# Estimates from a network trained on simulations for possibly hypothetical materials (not first-principles results)

Within ML-hybrid DFT (HSE06), the BaW2TeO9 (100) surface (space group P2_1, no. 4) (from the bulk band edges) is found to have an ionisation energy of 8.5 eV. Within ML-hybrid DFT (HSE06), the (001) surface of Sc(SeO4)F (space group C2/c) (from the bulk band edges) is found to have an ionisation energy of 10.8 eV. Within ML-r2SCAN+U+rVV10, the RbCaNpBr6 (0001) surface (space group P-31c, no. 163) (from the bulk band edges) is found to have an ionisation energy of 5.1 eV. Within ML-DFT (r2SCAN), the Mg3Nb6Se11 (0001) surface (space group P-3m1, no. 164) (from the bulk band edges) is found to have an ionisation energy of 4.1 eV. the Ga2Ti2O7 (001) surface (space group C2/m, no. 12) (from the bulk band edges) was studied in ML-hybrid DFT (HSE06), where its ionisation energy equals 8.9 eV. Within ML-r2SCAN+rVV10, the C15H8FNO2 (1-10) surface (space group P-1, no. 2) (from the bulk band edges) is found to have an ionisation energy of 5.7 eV. Within ML-hybrid DFT (HSE06), the Ca2CdCrN4 (010) surface (space group Pmn2_1, no. 31) (from the bulk band edges) is found to have an ionisation energy of 3.8 eV. the Sc2(HPO3)3 (0001) surface (space group P6_3/m, no. 176) (from the bulk band edges) was studied in ML-hybrid DFT (HSE06), where its ionisation energy equals 8.3 eV. The (100) surface of GaBO2Se (space group Cmc21) (from the bulk band edges) was studied in ML-DFT (r2SCAN), where its ionisation energy equals 6.0 eV. Within ML-DFT (r2SCAN), the SrPb4Se5 (110) surface (space group Immm, no. 71) (from the bulk band edges) is found to have an ionisation energy of 4.6 eV. Within ML-hybrid DFT (HSE06), the NaMg4(BO3)3 (101) surface (space group P2/c, no. 13) (from the bulk band edges) is found to have an ionisation energy of 6.9 eV. Within ML-r2SCAN+rVV10, the (001) surface of Hf3Ni4Bi4 (space group I-42m) (from the bulk band edges) is found to have an ionisation energy of 4.2 eV. Within ML-hybrid DFT (HSE06), the InBr3 (10-17) surface (space group R-3, no. 148) (from the bulk band edges) is found to have an ionisation energy of 8.1 eV. Within ML-hybrid DFT (HSE06), the ThPa2O7 (10-14) surface (space group R-3m, no. 166) (from the bulk band edges) is found to have an ionisation energy of 7.2 eV. The (2-1-12) surface of PbZn2F6 (space group P-31m) (from the bulk band edges) was studied in ML-DFT (r2SCAN), where its ionisation energy equals 7.4 eV. the AgMg2InS4 (001) surface (space group I-42m, no. 121) (from the bulk band edges) was studied in ML-hybrid DFT (HSE06), where its ionisation energy equals 7.3 eV. Within ML-r2SCAN+U, the (001) surface of FeW2S4 (space group I41/a) (from the bulk band edges) is found to have an ionisation energy of 4.9 eV. The (113) surface of PuTaAsH6C2O6 (space group P-1) (from the bulk band edges) was studied in ML-hybrid DFT (HSE06), where its ionisation energy equals 7.2 eV. the Sb2SeS2 (0001) surface (space group R-3m, no. 166) (from the bulk band edges) was studied in ML-r2SCAN+rVV10, where its ionisation energy equals 5.8 eV. Within ML-DFT (r2SCAN), the NaInS2 (102) surface (space group Pna2_1, no. 33) (from the bulk band edges) is found to have an ionisation energy of 6.2 eV. Within ML-hybrid DFT (HSE06), the (010) surface of Zn3SeS2 (space group Fdd2) (from the bulk band edges) is found to have an ionisation energy of 6.6 eV. the AgYO2 (010) surface (space group Cc, no. 9) (from the bulk band edges) was studied in ML-DFT (r2SCAN), where its ionisation energy equals 4.6 eV. Within ML-hybrid DFT (HSE06), the Ba6PtNb2O12Cl2 (10-11) surface (space group P-3m1, no. 164) (from the bulk band edges) is found to have an ionisation energy of 5.0 eV. Within ML-hybrid DFT (HSE06), the C13H9N5O5Zn (311) surface (space group C2/c, no. 15) (from the bulk band edges) is found to have an ionisation energy of 7.0 eV.